Estimates from a network trained on simulations for real and hypothetical materials (not first-principles results):

IrAs2 (space group P21/c)
functional: ML-DFT (r2SCAN)
remark: without LO-TO splitting
top optical phonon: 311 cm-1

Ca3Ge2As4 (space group P21/c)
functional: ML-DFT (r2SCAN)
remark: without LO-TO splitting
top optical phonon: 304 cm-1

tetragonal Cs₂OsF₄ (space group I4/mmm)
functional: ML-r2SCAN+U
remark: without LO-TO splitting
top optical phonon: 470 cm-1

hexagonal Mg₇In₂₂Ni₂ (space group P6₃/mcm)
functional: ML-DFT (r2SCAN)
remark: without LO-TO splitting
top optical phonon: 233 cm-1

Nb3In (space group Pm-3n)
functional: ML-DFT (r2SCAN)
remark: without LO-TO splitting
top optical phonon: 208 cm-1

rhombohedral Cu₂Mg₃S₄ (space group R3̄m)
functional: ML-r2SCAN+rVV10
remark: without LO-TO splitting
top optical phonon: 400 cm-1

triclinic CrRhF₆ (space group P1̄)
functional: ML-r2SCAN+rVV10
remark: without LO-TO splitting
top optical phonon: 605 cm-1

K6PuNp2U3Se12 (space group P2/m)
functional: ML-r2SCAN+rVV10
remark: without LO-TO splitting
top optical phonon: 191 cm-1